Estimated by a model fitted to DFT

Calculations on interstitial vanadium diffusion in tetragonal ZrO₂ [P4₂/nmc] (+2 charge state) with surrogate r²SCAN yield a migration barrier of 2.53 eV.

With surrogate HSE, we obtain for Agᵢ diffusion in polar orthorhombic HfO₂ [Pca2₁] (-1 charge state) a migration barrier of 1.21 eV.

Calculations on V_B-mediated La_B diffusion in zinc-blende BAs [F-43m] (-3 charge state) with estimated HSE yield a migration barrier of 4.08 eV.

With estimated r²SCAN, we obtain for Gaᵢ diffusion in rutile GeO₂ [P4₂/mnm] (+1 charge state) a migration barrier of 0.59 eV.